# A fitted model's guesses for materials that may not exist

Ba₂MgTeS₂ (space group Pnma) by ML-r2SCAN+rVV10 shifted to the HSE06 gap -> predicted excess of the optical onset over the energy gap 0.632 eV
EuBiV2O8 (space group I-4m2) by ML-r2SCAN shifted to the HSE06 gap -> refractive index n (λ = 589 nm) 2.19
Ba2MgN (space group Pnma) by ML-r2SCAN+rVV10 -> ρλ 54.9 ×10⁻¹⁶ Ω m²
TaMn₂B₄ (space group Immm) by ML-r2SCAN -> maximum on-site magnetic moment 2.32 μ_B